Estimated by a model fitted to DFT

1. Pm-3m LaSn3(110) on Fm-3m Al(110): ML-estimated r2SCAN+rVV10 work of interfacial separation 1.44 J m⁻²
2. Ca(001) in contact with C54-structured TiSi2(010): ML-estimated r2SCAN+rVV10 (remark: this method has passed no lab check, and failed one on pairs that react) work of separation (WoS) 2.03 J m⁻²
3. P42/nmc ZrO2(101) on P3121 BiPO4(10-10): ML-estimated r2SCAN+rVV10 work of interfacial separation 1.32 J m⁻²
4. cubic TaN(100) deposited on tetragonal SrTiN2(001): ML-estimated r2SCAN+rVV10 (remark: this method failed a lab check: work of separation) work of interfacial separation 0.89 J m⁻²
5. monoclinic Pd7Se2(100) deposited on orthorhombic NiSi(011): ML-estimated r2SCAN+rVV10 work of interfacial separation 3.45 J m⁻²
6. spinel ZnCr2O4(111) deposited on γ-Mg2GeO4(111): ML-estimated r2SCAN+rVV10 work of interfacial separation 2.93 J m⁻²
7. face-centered cubic Th(111) deposited on cubic CoAl(110): ML-estimated r2SCAN+rVV10 work of interfacial separation 3.26 J m⁻²
8. Cmcm BaCu4S3(010) on I-42m Cu2HgGeS4(110): ML-estimated r2SCAN+rVV10 work of interfacial separation 0.69 J m⁻²